Machine-learning estimates, not calculations

According to surrogate r2SCAN+rVV10, Pm-3m CoAl(110) on P4/mmm CoPt(101) has a work per unit area to separate the interface into two free surfaces of 4.5 J m⁻².
According to surrogate r2SCAN+rVV10, I4/mmm SrGa4(103) on P63/mmc BN(0001) (remark: this method failed a lab check: work of separation) has a work per unit area to separate the interface into two free surfaces of 0.3 J m⁻².